Estimates for ideal, clean interfaces

Pt$_3$Te$_4$ (0001) on Y$_2$BiO$_2$ (101)
functional: estimated r²SCAN+rVV10
work of separation: 0.8 J/m^2

Ti$_2$O (01$\bar{1}$1) on Si$_2$N$_2$O (010)
functional: estimated r²SCAN+rVV10
remark: this method failed a lab check: work of separation
work of separation: 2.4 J/m^2

Rh (111) on a zinc blende-type BN (110) substrate
functional: estimated r²SCAN+rVV10
remark: this method failed its lab check
work of separation: 2.1 J/m^2

Ag (001) on a rutile-type GeO$_2$ (101) substrate
functional: estimated r²SCAN+rVV10
remark: this method failed a lab check: a work of adhesion's change between two substrates
work of separation: 1.2 J/m^2

Au (110) on Ca$_2$SnO$_4$ (010)
functional: estimated r²SCAN+rVV10
remark: this method failed a lab check: work of separation
work of separation: 1.3 J/m^2

SrNb$_4$O$_6$ (001) on BaZnO$_2$ (01$\bar{1}$2)
functional: estimated r²SCAN+rVV10
remark: this method failed a lab check: work of separation
work of separation: 1.4 J/m^2

LaBi (100) on Gd$_2$BiO$_2$ (001)
functional: estimated r²SCAN+rVV10
work of separation: 1.4 J/m^2

V$_2$GaC (0001) on tetragonal MoO$_2$ (001)
functional: estimated r²SCAN+rVV10
work of separation: 3.7 J/m^2

Nb$_4$N$_5$ (100) on SrPd$_5$ (10$\bar{1}$0)
functional: estimated r²SCAN+rVV10
work of separation: 2.6 J/m^2

ErSb (100) on Ta (110)
functional: estimated r²SCAN+rVV10
work of separation: 2.5 J/m^2

P63/mmc Ti3Al(10-10) on I-42d AgGaTe2(110)
functional: estimated r²SCAN+rVV10
remark: this method failed a lab check: work of separation
work of separation: 2.2 J/m^2

TbAs (100) on ScAl$_3$ (111)
functional: estimated r²SCAN+rVV10
work of separation: 1.5 J/m^2

NiAl (110) on rhombohedral MoS$_2$ (0001)
functional: estimated r²SCAN+rVV10
remark: this method failed a lab check: work of separation
work of separation: 0.5 J/m^2

Rh (111) on an Y$_2$Si$_2$O$_7$ (110) substrate
functional: estimated r²SCAN+rVV10
remark: this method failed a lab check: a work of adhesion's change between two substrates
work of separation: 1.1 J/m^2

Pnma NiGe(101) on Pnma HfSi(001)
functional: estimated r²SCAN+rVV10
work of separation: 3.1 J/m^2

ZrSi$_2$ (021) on KSmS$_2$ (0001)
functional: estimated r²SCAN+rVV10
remark: this method failed a lab check: work of separation
work of separation: 0.3 J/m^2

Pt (111) on an YB-terminated YB$_2$ (11$\bar{2}$1) substrate
functional: estimated r²SCAN+rVV10
remark: this method has passed no lab check, and failed one on pairs that react
work of separation: 4.6 J/m^2

Co (0001) on a LiCl (001) substrate
functional: estimated r²SCAN+rVV10
remark: this method failed a lab check: a work of adhesion's change between two substrates
work of separation: 0.4 J/m^2

Co$_2$MnGa (100) on BaSnO$_3$ (100)
functional: estimated r²SCAN+rVV10
remark: this method failed a lab check: work of separation
work of separation: 2.9 J/m^2

ScAl$_3$ (100) on CaBr$_2$ (110)
functional: estimated r²SCAN+rVV10
remark: this method failed a lab check: work of separation
work of separation: 0.4 J/m^2

monoclinic HfZrO$_4$ (001) [ferroelectric hafnia (100)] on CdP$_2$ (010)
functional: estimated r²SCAN+rVV10
work of separation: 0.7 J/m^2

TiGa$_3$ (001) on SiC$_2$N$_4$ (110)
functional: estimated r²SCAN+rVV10
remark: this method failed a lab check: work of separation
work of separation: 0.6 J/m^2

Zr (0001) on a Hf-terminated SrHfO$_3$ (010) substrate
functional: estimated r²SCAN+rVV10
remark: this method failed a lab check: a work of adhesion's change between two substrates
work of separation: 2 J/m^2

Fm-3m Pt(110) on Imm2 SrSi6N8(110)
functional: estimated r²SCAN+rVV10
remark: this method failed a lab check: work of separation
work of separation: 3.4 J/m^2

F-43m GaSb(110) on I-42d CuGaTe2(103)
functional: estimated r²SCAN+rVV10
work of separation: 0.7 J/m^2

Na (100) on ZrNi$_3$ (10$\bar{1}$0)
functional: estimated r²SCAN+rVV10
work of separation: 1.4 J/m^2

Fm-3m Ir2P(100) on Fd-3m SrPd2(111)
functional: estimated r²SCAN+rVV10
work of separation: 2.9 J/m^2

WP$_2$ (010) on BaBr$_2$ (100)
functional: estimated r²SCAN+rVV10
remark: this method failed a lab check: work of separation
work of separation: 0.6 J/m^2

MgB$_2$ (10$\bar{1}$1) on Mg$_2$Si (111)
functional: estimated r²SCAN+rVV10
remark: this method failed a lab check: work of separation
work of separation: 1.1 J/m^2

Pd(111) on TaN(10−11) (ε-TaN structure)
functional: estimated r²SCAN+rVV10
remark: this method has passed no lab check, and failed one on pairs that react
work of separation: 3.6 J/m^2

ScB$_2$ (11$\bar{2}$0) on V$_3$Ge (100)
functional: estimated r²SCAN+rVV10
work of separation: 3.9 J/m^2

Pt$_2$Ge (11$\bar{2}$1) on FeP$_2$ (001)
functional: estimated r²SCAN+rVV10
remark: this method failed a lab check: work of separation
work of separation: 2.9 J/m^2